{"formula": "Ag2TeS3", "sg": "Cc", "xc": "ML-r2SCAN + SOC", "electronic band gap at the r2SCAN+SOC level [eV]": 1.51}
{"formula": "C12H11BN4Po", "sg": "P1", "xc": "ML-r2SCAN + SOC", "electronic band gap at the r2SCAN+SOC level [eV]": 2.09}